Estimated by a model fitted to DFT

Task: estimate the ML-estimated r²SCAN+rVV10 result for the W$_5$Si$_3$(110)/PtCoO$_2$(0001) interface.
Answer: separation work 6.53 J m-2